Surrogate-model predictions

{"formula": "Pm-3m Fe4N(111) on Im-3m Ta(110)", "xc": "estimated r2SCAN+rVV10", "work of separation [J/m²]": 4.84}
{"formula": "P63/mmc RhTe(10-10) on Fm-3m TbTe(100)", "xc": "estimated r2SCAN+rVV10", "work of separation [J/m²]": 1.11}
{"formula": "AgInSe₂(101) with a TaO₂(100) overlayer", "xc": "estimated r2SCAN+rVV10", "remark": "this method failed a lab check: work of separation", "work of separation [J/m²]": 0.68}
{"formula": "Cu₂WS₄(001) with a MgAs₄(100) overlayer", "xc": "estimated r2SCAN+rVV10", "work of separation [J/m²]": 0.22}
{"formula": "WSi₂(001) with a TiSi₂(111) (Fddd) overlayer", "xc": "estimated r2SCAN+rVV10", "work of separation [J/m²]": 2.8}
{"formula": "Li₂CeN₂(0001) with a Cu₃AsS₄(010) overlayer", "xc": "estimated r2SCAN+rVV10", "work of separation [J/m²]": 0.72}
{"formula": "Ag₂BaSnS₄(010) with a Ta₂C(0001) overlayer", "xc": "estimated r2SCAN+rVV10", "remark": "this method failed a lab check: work of separation", "work of separation [J/m²]": 2.67}
{"formula": "Mn₂Au(110) with a cubic TaN(100) overlayer", "xc": "estimated r2SCAN+rVV10", "work of separation [J/m²]": 2.23}
{"formula": "P6/mmm YSi2(11-20) on P63/mcm Hf5Ge3(0001)", "xc": "estimated r2SCAN+rVV10", "work of separation [J/m²]": 2.9}
{"formula": "Li₂CN₂(101) with a CaIn₂P₂(0001) overlayer", "xc": "estimated r2SCAN+rVV10", "work of separation [J/m²]": 0.55}
{"formula": "LaLuO₃(100) with a K₂Te(110) overlayer", "xc": "estimated r2SCAN+rVV10", "work of separation [J/m²]": 0.89}
{"formula": "IrO₂(101) with a Ca(111) overlayer", "xc": "estimated r2SCAN+rVV10", "work of separation [J/m²]": 4.1}
{"formula": "Ir(001) on ZnF2(100) (rutile structure)", "xc": "estimated r2SCAN+rVV10", "remark": "this method has passed no lab check, and failed one on pairs that react", "work of separation [J/m²]": 0.86}
{"formula": "CuInSe₂(110) with a NbSi₂(101̄0) overlayer", "xc": "estimated r2SCAN+rVV10", "remark": "this method failed a lab check: work of separation", "work of separation [J/m²]": 1.5}
{"formula": "FeAl₆(001) with a TiTc(110) overlayer", "xc": "estimated r2SCAN+rVV10", "work of separation [J/m²]": 4.07}
{"formula": "Nb₂B₃(010) with a Ra(110) overlayer", "xc": "estimated r2SCAN+rVV10", "work of separation [J/m²]": 1.3}